Rough figures, taken from calculations and perturbed at random

{"formula": "monoclinic HfO2", "case": "nearest-neighbour configuration of the Mg-on-Hf substitution and one Nb atom in place of a host Hf atom", "xc": "approximate HSE06", "transition level above valence band (-1/-2) [eV]": 4.2}
{"formula": "4H-SiC", "case": "first-neighbour pair formed by substitutional Si on the C site and a single Si atom replacing C", "xc": "approximate HSE06", "transition level below conduction band (+2/+1) [eV]": 2.67}